Estimates, from a fitted model

For each compound: ML-estimated forbidden gap [electronvolts]; ML-estimated point of fusion [kelvin]; ML-estimated Debye temperature [K]; ML-estimated high-frequency dielectric constant; ML-estimated linear thermal expansivity [ppm/K]
B0.4Al0.6As, 1.80 1613 444 9.1 4.7
PdBr, 1.26 759 158 7.5 25.9
Pb0.57Ge0.43Se, 0.71 945 167 13.8 13.9
Cd8Te5.95S1.05Se, 1.41 1314 165 6.9 5.3
BaAg2Se2, 1.63 1378 182 6.9 16.8
Cs6ZnO4 (P6_3mc, #186), 2.49 870 137 3.60 25.9
Y2TiNiSe6, 0.25 1440 257 13.0 14.4
Sr2NiMo0.9W0.1O6, 2.16 2029 426 4.68 11.0